Estimated by a model fitted to DFT

| compound | case | theory | result |
|---|---|---|---|
| monoclinic HfO2 | As on O's site next to Ca on Hf's site | ML-estimated HSE06 | binding energy (attraction positive) for As_O(+3) + Ca_Hf(-2) → As_O–Ca_Hf(+1) 2.27 eV |
| 4H-SiC | substitutional In on the C site next to Be occupying one C site | ML-predicted HSE06 | neutral binding energy 2.15 eV |